These calculated values have been blurred a little, so none is exact.

With approximate HSE06 + spin-orbit coupling, the hole barrier from the first layer into the second for InP/In0.625Al0.375As0.875P0.125 on InP(001) is -0.1 eV.
We report the approximate dielectric-dependent hybrid + spin-orbit coupling hole barrier from the first layer into the second for a BaTiO₃/Sr₀.₅Pb₀.₅Zr₀.₂₅Sn₀.₇₅O₃ heterostructure on a (001) BaTiO₃ substrate as about -0.1 eV.
In the case of an InGaP (In content 37.5%)/InAlP (In content 75%) heterostructure on a (001) GaAs substrate, the hole barrier from the first layer into the second from approximate HSE06 + spin-orbit coupling is 0.22 eV.
Entry for GaAs/In0.125Al0.8125Ga0.0625P on GaAs(001): approximate HSE06 + spin-orbit coupling hole barrier from the first layer into the second = 0.93 eV.
In the approximate HSE06 + spin-orbit coupling description of an Al₀.₀₆₂₅Ga₀.₉₃₇₅As₀.₂₅Sb₀.₇₅/AlAsSb (Sb content 18.75%) heterostructure on a (001) InP substrate, the hole barrier from the first layer into the second is about 0.77 eV.
For a GaAs/InAlP (In content 62.5%) heterostructure on a (001) GaAs substrate, the hole barrier from the first layer into the second expected from approximate HSE06 + spin-orbit coupling is 0.7 eV.
The approximate HSE06 + spin-orbit coupling value of the hole barrier from the first layer into the second for an In₀.₀₆₂₅Al₀.₆₈₇₅Ga₀.₂₅As/AlAs heterostructure on a (001) GaAs substrate is 0.04 eV.
As for MgSe/Zn0.9375Mg0.0625Se0.25Te0.75 on InP(001), the hole barrier from the first layer into the second with approximate HSE06 + spin-orbit coupling comes out at -1.7 eV.
The approximate dielectric-dependent hybrid + spin-orbit coupling value of the hole barrier from the first layer into the second for a β-(Al₀.₃₇₅Ga₀.₆₂₅)₂O₃/β-Al₀.₇₅In₀.₂₅GaO₃ heterostructure on a (001) β-Al₀.₇₅Ga₁.₂₅O₃ substrate (remark: this method failed a lab check: barrier for holes) is about -0.15 eV.
For the hole barrier from the first layer into the second for an AlAsP (P content 50%)/In₀.₀₆₂₅Ga₀.₉₃₇₅As₀.₄₃₇₅P₀.₅₆₂₅ heterostructure on a (001) GaAs₀.₂₅P₀.₇₅ substrate, the approximate HSE06 + spin-orbit coupling value is about -0.47 eV.
Checked the approximate HSE06 + spin-orbit coupling hole barrier from the first layer into the second for InAs/GaAs0.0625Sb0.9375 on GaSb(001) and got about -0.5 eV.
The approximate dielectric-dependent hybrid + spin-orbit coupling result for the hole barrier from the first layer into the second of β-Al0.25In0.25Ga1.5O3/β-Al0.5Ga1.5O3 on β-Ga2O3(010) (remark: this method failed a lab check: barrier for holes) is -0.05 eV.
Approximate dielectric-dependent hybrid + spin-orbit coupling puts the hole barrier from the first layer into the second for a β-(Al₀.₂₅Ga₀.₇₅)₂O₃/β-Al₁.₂₅In₀.₂₅Ga₀.₅O₃ heterostructure on a (010) β-Ga₂O₃ substrate (remark: this method failed a lab check: barrier for holes) at about 0.1 eV.
